Estimates, from a fitted model

Columns: ML-estimated band gap [eV]; ML-estimated bulk modulus [GPa]
LiTa₃S₈ | 1.15 48
CeOSbSe₁.₅Te₀.₅ | 0.49 58
Y₀.₉₅Tb₀.₀₅SbPd | 0.21 90
B₃Cd₀.₄Pb₉.₆Br₃O₁₃ | 3.25 33
Cs2SnI5.68Br0.32 | 1.27 10
O₃SbY | 3.42 56
Zn₀.₉₃Co₀.₀₇S | 3.26 75
Ce₀.₈₈Nd₀.₁₂O₁.₉₁₅ | 3.18 190
Na₂ZnI₄ | 4.37 12
TlBi0.17In0.83Te2 | 0.66 23
La2As2BrO9 | 4.87 90
RbEr₂CuSe₄ | 1.68 50
Co0.85Mn0.15H4C2O6 | 3.37 31
Yb0.2Dy0.8TaO4 | 4.54 170
NaRh₃(BrO₂)₂ | 1.56 63
Sr₂MoO₅ [C2/m, #12] | 3.56 69
In5AuSe8 | 1.10 35
KOsO₃ | 0.14 140
Cs₂Sn₀.₉₉In₀.₀₁I₅.₉₇ | 1.28 10
KSrCl₃ | 7.45 23
Ge₀.₈Pb₀.₂S | 1.38 36
Sr₂CaAl₂As₄ | 1.39 52
Na₀.₀₃Cs₀.₉₇Ag₅Te₃ | 0.63 32
Ga₁.₇In₀.₃SnGeS₆ | 2.18 29
Tb₃Pd₀.₀₂Cr₀.₉₈Se₆ | 0.77 77
PtC₃NClTe₃ | 1.59 17
Na0.1Li0.9Br | 7.21 25
Si3P2S9 | 3.06 15
K₀.₈₁₁Ba₀.₉₉₈Ce₀.₀₀₁P₁.₁₉O₄ | 7.02 50
SrNiTi₂O₆ | 2.42 160
LuIS₀.₉₅Se₀.₀₅ | 3.40 25
Ga0.92Al0.08As0.113Sb0.887 | 0.79 59